Eu2Ga2O7Sr is characterized by a room-temperature ML-estimated shear modulus of 92 GPa.